tugarinovite-type MoO2(010)/Cd(0001) interface by ML-r2SCAN+rVV10 (remark: this method failed a lab check) → work of separation 0.6 J/m²
La2CrInWS3O6 (P-1) by ML-r2SCAN → shear modulus 52 GPa
CoAl(110) on B-ended TaB2(0001) (aluminium diboride structure) by ML-r2SCAN+rVV10 (remark: this method failed a lab check) → work of separation 3.7 J/m²
amorphous silicon yttrium aluminum oxide (Y/(Si+Y+Al) = 0.32, Al/(Si+Y+Al) = 0.13) by ML-r2SCAN+rVV10 (remark: a learned potential made the glass) → density 3.4 g/cm³
Ba3Si3O6(LaO3)2 (P31m) by ML-G0W0 with spin-orbit coupling → predicted band gap 6.9 eV
K4HgGe3F18 (P4/mmm) by ML-r2SCAN → electronic permittivity by r2SCAN 2.0
Ca2LaNbO6 (Pc), substitutional Co on the Nb site by ML-HSE06 (remark: further charges may be stable) → transition level above valence band (0/-1) 1.0 eV
Te8Pd (I4/mmm) by ML-r2SCAN → shear modulus 14 GPa
Mg2In3AuS8 (Cc), at 300 K by ML-r2SCAN+rVV10 → isotopically pure lattice thermal conductivity 1.8 W/(m K)
cadmium diarsenide (CdAs2) (I4122), H at an interstitial site by ML-HSE06 (remark: further charges may be stable) → transition level above valence band (+1/0) 0.9 eV
Cd in Ir at 500 K by ML-r2SCAN → free energy of segregation to grain boundaries -0.8 eV
ordered Mg0.75Zn0.125Cd0.125S (Cm), substitutional Ho on the Mg site by ML-HSE06 (remark: further charges may be stable; 4f levels left out) → transition level above valence band (+1/0) 3.6 eV
ErMg(100)/SrMg2N2(0001) contact by ML-r2SCAN+rVV10 with HSE06 band edges (remark: this method failed a lab check; 4f levels left out) → electron barrier 0.7 eV
AlGaN2(000-1)–MoB interface by ML-r2SCAN with HSE06 band edges (remark: this method failed a lab check) → electron barrier 1.3 eV
amorphous silicon boron strontium zinc oxide (B/(Si+B+Sr+Zn) = 0.19, Sr/(Si+B+Sr+Zn) = 0.13, Zn/(Si+B+Sr+Zn) = 0.07) by ML-r2SCAN+rVV10 (remark: a learned potential made the glass) → density 2.7 g/cm³
Au(001) on LaInO3(100) (orthorhombic perovskite structure) by ML-r2SCAN+rVV10 with HSE06 band edges → electron barrier 2.0 eV
CuZn(110) on NaTaO3(120) (orthorhombic perovskite structure) by ML-r2SCAN+rVV10 (remark: this method failed a lab check) → work of separation 0.6 J/m²
Sr3B2N4 (Immm) by ML-r2SCAN → mean electron effective mass 0.5 m_e
LiFeTe2 (I-42d) by ML-r2SCAN+rVV10 → predicted band gap 0.7 eV
junction between β-Ga0.5Al1.5O3 and β-In0.5Al1.5O3, coherently strained to (010)-oriented β-Ga2O3 by an ML model of a dielectric-dependent hybrid + spin-orbit coupling (remark: this method failed a lab check) → hole barrier from the first layer into the second 0.1 eV
CoMn3Po8 (R-3m) by ML-r2SCAN+U → formation energy -0.2 eV/atom
HoIrO4 (P4/nbm) by ML-r2SCAN → shear modulus 67 GPa
4H-SiC(000-1)–Er2Pt interface by ML-r2SCAN with HSE06 band edges (remark: this method failed a lab check; 4f levels left out) → electron barrier 1.7 eV
B-type pentoxide-type Ta2O5(110)/Ti(0001) interface by ML-r2SCAN+rVV10 with HSE06 band edges → electron barrier 0.6 eV
ScMg8 (Cmcm) by ML-r2SCAN → predicted band gap 0.0 eV
BaIn2O2S2 (011) surface (Cccm) by ML-r2SCAN+rVV10 → ionization energy 5.8 eV
GaSb(001)–TaIr interface by ML-r2SCAN with HSE06 band edges (remark: this method failed a lab check) → electron barrier 0.4 eV
Fm-3m ScAs(100) on F-43m SiC(110) by ML-r2SCAN+rVV10 with HSE06 band edges (remark: this method failed a lab check) → electron barrier 0.6 eV
largely disordered CrHf/amorphous Al2O3 interface by ML-r2SCAN (remark: a learned potential made the glass; this method failed a lab check) → effective work function 3.5 eV
NaSr4SiS4 (Ccce), native S interstitial, in the growth that favours it most by ML-r2SCAN with HSE06 band edges (remark: further charges may be stable) → formation energy with Fermi level in mid gap 1.7 eV
ordered Sn0.125Si0.875 (331) surface (P-43m) by ML-r2SCAN+rVV10 → surface energy 1.5 J/m2
AlCo6Si6 (P6/mmm), Co vacancy (V_Co) diffusion, path: the easiest by ML-r2SCAN on a learned potential's paths → migration barrier 2.1 eV